Task: estimate the ML-r2SCAN result for F1 Ge1 O2 Rb1 (space group P2_1/m).
Answer: electron effective mass 0.51 m_e

Q: What does ML-r2SCAN give for O18 Sn2 Sr9 Ti1 Y3 (space group C2/c)?
A: The electron effective mass is 3.2 m_e.

Task: estimate the ML-r2SCAN+rVV10 result for Ag4 As1 Cl18 F6 Ta3 (space group P-1).
Answer: electron effective mass 5.4 m_e

Q: What does ML-r2SCAN+rVV10 give for C3H2F3N3S (space group P2_1/c)?
A: The electron effective mass is 5.9 m_e.

Q: What does ML-r2SCAN+rVV10 give for C26H20Si2Se8 (space group P-1)?
A: The electron effective mass is 3.0 m_e.

Q: What does ML-r2SCAN+rVV10 give for Br20 Cd5 Ga4 In6 (space group P2/c)?
A: The electron effective mass is 0.66 m_e.

Q: What does ML-r2SCAN+U give for Li4Ni5O10 (space group P-1)?
A: The electron effective mass is 2.8 m_e.

Q: What does ML-r2SCAN give for Ag1 Lu1 S2 (space group R-3m)?
A: The electron effective mass is 0.62 m_e.

Q: What does ML-r2SCAN give for CuBe2GaTe4 (space group I-42m)?
A: The electron effective mass is 0.39 m_e.

Task: estimate the ML-r2SCAN result for Ba1 O5 Tb2 Zn1 (space group Pnma).
Answer: electron effective mass 1.01 m_e

Q: What does ML-r2SCAN give for Cr1 F7 K4 (space group F-43m)?
A: The electron effective mass is 5.9 m_e.

Task: estimate the ML-r2SCAN+rVV10 result for Cd1 Cl8 Cs3 Rb3 (space group R-3m).
Answer: electron effective mass 0.58 m_e

Task: estimate the ML-r2SCAN result for Ba1 Cd1 O1 S1 (space group P6_3mc).
Answer: electron effective mass 0.29 m_e

Task: estimate the ML-r2SCAN+rVV10 result for F1 Rb1 Se2 Sn1 (space group P2_1/m).
Answer: electron effective mass 0.39 m_e

Task: estimate the ML-r2SCAN+rVV10, without spin-orbit coupling, over all directions result for NaRhCl4 (space group C2/c).
Answer: electron effective mass 3.6 m_e

Q: What does ML-r2SCAN+rVV10 give for H7 I1 Sn4 (space group P-3)?
A: The electron effective mass is 0.45 m_e.